* Na3MgSi3Ni2Ag3O12 in P2/m: ML-r2SCAN compression modulus 115 GPa
* BaVH4Br2F2 in C2/m: ML-r²SCAN+U+rVV10 formation energy -1.65 eV/atom
* amorphous Al79Co21 oxide: ML-r²SCAN+rVV10 (remark: a learned potential made the glass) mass density ρ_m 3.61 g/cm3
* P7AsO20 in P1: ML-r²SCAN+rVV10 static ε_r 6.8
* Ta0.66Si0.34OxNy glass (N/(N+O) = 0.18): ML-HSE06 (remark: a learned potential made the glass) estimated band gap E_g including band-tail states 3.64 eV
* CsRbSe in P4/nmm: ML-r²SCAN+rVV10 estimated band-gap energy 2.34 eV
* Y2CoAuO6 in R3, at 300 K: ML-r²SCAN+U phonon thermal conductivity of the isotopically pure crystal 6.4 W m-1 K-1
* NbMoGaC in P-3m1: ML-r2SCAN G 109 GPa
* RbCuTiSeS2 in Cmcm: ML-r2SCAN G 26.2 GPa
* Sn in R-3m, dilute Nb impurity: ML-r²SCAN+rVV10 solution energy E_sol (elemental solute reference) 2.31 eV
* β-AlIn0.5Ga0.5O3/β-(Al0.25Ga0.75)2O3 on β-Al0.25Ga1.75O3(−201): an ML model of a dielectric-dependent hybrid + spin-orbit coupling (remark: this method failed a lab check) barrier height for electrons going from the first layer to the second layer 0.09 eV
* CsZnF3 in P63/mmc: ML-r2SCAN G 25.5 GPa
* Ca7Zr(BO3)6 in R-3: ML-r2SCAN static ε_r 11.1
* NaCo8Cu3RhS11 in P1: ML-r2SCAN formation energy -0.46 eV/atom
* amorphous La64Al36 oxide: ML-r²SCAN+rVV10 (remark: a learned potential made the glass) Young's modulus 87 GPa
* Ti6Bi3TeSeO22 in Cc: ML-r²SCAN and r²SCAN+rVV10 static ε_r 43.3
* NiPd/a-ZrO2 interface: ML-r2SCAN (remark: a learned potential made the glass) unrelaxed W_sep 1.51 J/m²
* Ga4BiSbO9 in P21212, Vac_{Ga} migration, ion charge: 2, path: the easiest: ML-HSE06 on a learned potential's paths migration barrier 1.45 eV
* MgTiN2(110) surface in Pna21, from the bulk band edges: ML-HSE06 valence band maximum below the vacuum level 5.03 eV
* Bi(0001)/Hf-terminated SrHfO3(010) stack: ML-r²SCAN+rVV10 with HSE06 band edges n-type Schottky barrier 3.12 eV
* BiGaO3/AgTaO3 on CaHfO3(001): an ML model of a dielectric-dependent hybrid + spin-orbit coupling (remark: this method failed a lab check) barrier height for holes going from the first layer to the second layer 0.20 eV
* Cs2Ge2O5 in P21/c, (001) surface: ML-r2SCAN valence band maximum below the vacuum level 4.64 eV
* Ta4CuGe in I422: ML-HSE06 estimated band-gap energy 0.00 eV
* PdZrF8 in P21: ML-r2SCAN ε_elec from r2SCAN 3.10